Estimated by a model fitted to DFT

baddeleyite-type HfO2, first-neighbour pair formed by the N_O substitutional defect and interstitial N / surrogate HSE06 / binding energy (positive if they attract) (N_O(-1) + N_i(-3) → N_O–N_i(-4)) -0.56 eV